Rough figures, taken from calculations and perturbed at random

{"formula": "monoclinic HfO2", "sg": "P21/c", "case": "La on Hf's site next to Sr on Hf's site", "xc": "approximate HSE", "remark": "the host may rearrange around La_Hf–Sr_Hf(0); the host may rearrange around La_Hf–Sr_Hf(-1)", "E_CBM - E(0/−1) [eV]": 4.97}